Surrogate-model predictions

| Formula | Functional | Work of interfacial separation [J/m2] |
|---|---|---|
| YP(100) [Fm-3m]/MgPd(110) [Pm-3m] | ML-predicted r²SCAN+rVV10 | 1.45 |
| P63/mmc Nb4AlC3(0001) on P6/mmm LaCu2(0001) | ML-predicted r²SCAN+rVV10 | 3.72 |